Surrogate-model predictions

crystal  symmetry  system  theory  result
monoclinic ZrO2  -  substitutional titanium on the zirconium sublattice next to a nitrogen interstitial  surrogate HSE06  binding energy at E_F = mid-gap 0.41 eV
silicon  -  Na interstitial and the Na_i defect on neighbouring sites  ML-HSE06  fixed-charge binding energy for Na_i(+1) + Na_i(+1) → Na_i–Na_i(+2) -0.36 eV
zinc-blende ZnS  -  complex of a Sn atom occupying a Zn site and Te in place of one S atom  estimated HSE06  defect-pair binding energy for Sn_Zn(0) + Te_S(0) → Sn_Zn–Te_S(0) 0.37 eV
zinc-blende AlAs  F-43m  nearest-neighbour pair of the B-on-Al substitution and Mg occupying one Al site  ML-predicted HSE06  binding energy of the neutral pair 0.09 eV